Machine-learning estimates, not calculations

Crystal	Symmetry	System	Functional	Remark	Result
diamond cubic Si	Fd-3m	H on Si's site next to Se on Si's site	ML-HSE06	shallow levels aren't counted	0/-1 thermodynamic level (from VBM) 0.95 eV
zinc-blende SiGe	-	vanadium incorporated on the Ge sublattice paired with B incorporated on the Si sublattice, ordered alloy structure	ML-estimated HSE06 hybrid DFT	shallow levels aren't counted	transition level above valence band (0/-2) 0.93 eV